According to ML-r2SCAN with HSE06's shift, non-crystalline Si-B-O-N (cation ratio Si:B = 66:34, N/(N+O) = 0.32) (remark: a learned potential made the glass; this method failed a lab check) has an estimated Tauc band gap of 5.4 eV.
According to ML-r2SCAN with HSE06's shift, non-crystalline Si–P–Se (74 at.% Si, 13 at.% P and 13 at.% Se) (remark: a learned potential made the glass; this method failed a lab check) has an estimated Tauc band gap of 1.3 eV.
At the ML-r2SCAN with HSE06's shift level, amorphous Ge17Te47Se36 (remark: a learned potential made the glass; this method failed a lab check) shows an estimated Tauc band gap of 0.9 eV.
At the ML-r2SCAN with HSE06's shift level, non-crystalline Zr-Hf-Al-Sr-O-N (cation ratio Zr:Hf:Al:Sr = 48:27:21:4, N/(N+O) = 0.32) (remark: a learned potential made the glass; this method failed a lab check) shows an estimated Tauc band gap of 3.5 eV.
At the ML-r2SCAN with HSE06's shift level, non-crystalline ZrBiOx (Zr:Bi = 76:24) (remark: a learned potential made the glass; this method failed a lab check) shows an estimated Tauc band gap of 4.1 eV.
At the ML-r2SCAN with HSE06's shift level, amorphous Zr58Ti21Si21 oxide (remark: a learned potential made the glass; this method failed a lab check) shows an estimated Tauc band gap of 4.5 eV.
At the ML-r2SCAN with HSE06's shift level, non-crystalline Ta–Se–S (9 at.% Ta, 81 at.% Se and 10 at.% S) (remark: a learned potential made the glass; this method failed a lab check) shows an estimated Tauc band gap of 1.4 eV.
At the ML-r2SCAN with HSE06's shift level, amorphous Ta87Sr13 oxide (remark: a learned potential made the glass; this method failed a lab check) shows an estimated Tauc band gap of 4.7 eV.
At the ML-r2SCAN with HSE06's shift level, amorphous Ge59Mg41 oxide (remark: a learned potential made the glass; this method failed a lab check) shows an estimated Tauc band gap of 4.2 eV.
According to ML-r2SCAN with HSE06's shift, amorphous Ge43Sn29Zr28 oxide (remark: a learned potential made the glass; this method failed a lab check) has an estimated Tauc band gap of 4.0 eV.
According to ML-r2SCAN with HSE06's shift, amorphous La51Hf49 oxide (remark: a learned potential made the glass; this method failed a lab check) has an estimated Tauc band gap of 5.4 eV.
According to ML-r2SCAN with HSE06's shift, non-crystalline SiLaMgOx (Si:La:Mg = 78:13:9) (remark: a learned potential made the glass; this method failed a lab check) has an estimated Tauc band gap of 6.6 eV.
At the ML-r2SCAN with HSE06's shift level, amorphous In25Se33Te36P6 (remark: a learned potential made the glass; this method failed a lab check) shows an estimated Tauc band gap of 0.9 eV.
According to ML-r2SCAN with HSE06's shift, amorphous Sn78Ga17In5 oxide (remark: a learned potential made the glass; this method failed a lab check) has an estimated Tauc band gap of 2.3 eV.
According to ML-r2SCAN with HSE06's shift, amorphous Fe81Si19 oxynitride with 32% N (remark: a learned potential made the glass; this method failed a lab check) has an estimated Tauc band gap of 3.4 eV.
According to ML-r2SCAN with HSE06's shift, amorphous Sr44Al26Si18Ta12 oxide (remark: a learned potential made the glass; this method failed a lab check) has an estimated Tauc band gap of 5.5 eV.
According to ML-r2SCAN with HSE06's shift, non-crystalline Sc–Sb–Te (19 at.% Sc, 18 at.% Sb and 63 at.% Te) (remark: a learned potential made the glass; this method failed a lab check) has an estimated Tauc band gap of 1.0 eV.
At the ML-r2SCAN with HSE06's shift level, non-crystalline Ge–Te–S (18 at.% Ge, 75 at.% Te and 7 at.% S) (remark: a learned potential made the glass; this method failed a lab check) shows an estimated Tauc band gap of 0.6 eV.
At the ML-r2SCAN with HSE06's shift level, amorphous Ga73Mg17Al10 oxynitride with 50% N (remark: a learned potential made the glass; this method failed a lab check) shows an estimated Tauc band gap of 2.8 eV.
At the ML-r2SCAN with HSE06's shift level, amorphous Sb38Te37S25 (remark: a learned potential made the glass; this method failed a lab check) shows an estimated Tauc band gap of 0.9 eV.
According to ML-r2SCAN with HSE06's shift, non-crystalline Ti0.38Ge0.37Nb0.25Ox (remark: a learned potential made the glass; this method failed a lab check) has an estimated Tauc band gap of 4.3 eV.
According to ML-r2SCAN with HSE06's shift, non-crystalline B0.53Ge0.34Ti0.13Ox (remark: a learned potential made the glass; this method failed a lab check) has an estimated Tauc band gap of 5.0 eV.
According to ML-r2SCAN with HSE06's shift, non-crystalline Si-Al-O-N (cation ratio Si:Al = 85:15, N/(N+O) = 0.53) (remark: a learned potential made the glass; this method failed a lab check) has an estimated Tauc band gap of 5.2 eV.
At the ML-r2SCAN with HSE06's shift level, non-crystalline In–Y–S (25 at.% In, 15 at.% Y and 60 at.% S) (remark: a learned potential made the glass; this method failed a lab check) shows an estimated Tauc band gap of 2.3 eV.
At the ML-r2SCAN with HSE06's shift level, amorphous Si36As25Te39 (remark: a learned potential made the glass; this method failed a lab check) shows an estimated Tauc band gap of 1.1 eV.
According to ML-r2SCAN with HSE06's shift, non-crystalline Ti–Sb–Se (28 at.% Ti, 39 at.% Sb and 33 at.% Se) (remark: a learned potential made the glass; this method failed a lab check) has an estimated Tauc band gap of 1.2 eV.
At the ML-r2SCAN with HSE06's shift level, non-crystalline Al-Hf-O-N (cation ratio Al:Hf = 71:29, N/(N+O) = 0.18) (remark: a learned potential made the glass; this method failed a lab check) shows an estimated Tauc band gap of 4.6 eV.
At the ML-r2SCAN with HSE06's shift level, non-crystalline Si-Sr-O-N (cation ratio Si:Sr = 83:17, N/(N+O) = 0.48) (remark: a learned potential made the glass; this method failed a lab check) shows an estimated Tauc band gap of 5.0 eV.
According to ML-r2SCAN with HSE06's shift, non-crystalline Si-Al-Y-Ta-O-N (cation ratio Si:Al:Y:Ta = 57:19:16:8, N/(N+O) = 0.14) (remark: a learned potential made the glass; this method failed a lab check) has an estimated Tauc band gap of 5.0 eV.
According to ML-r2SCAN with HSE06's shift, non-crystalline Si-B-O-N (cation ratio Si:B = 88:12, N/(N+O) = 0.25) (remark: a learned potential made the glass; this method failed a lab check) has an estimated Tauc band gap of 5.6 eV.
At the ML-r2SCAN with HSE06's shift level, non-crystalline Si0.54B0.34Al0.08P0.04Ox (remark: a learned potential made the glass; this method failed a lab check) shows an estimated Tauc band gap of 7.8 eV.
At the ML-r2SCAN with HSE06's shift level, non-crystalline B-Si-O-N (cation ratio B:Si = 70:30, N/(N+O) = 0.26) (remark: a learned potential made the glass; this method failed a lab check) shows an estimated Tauc band gap of 5.4 eV.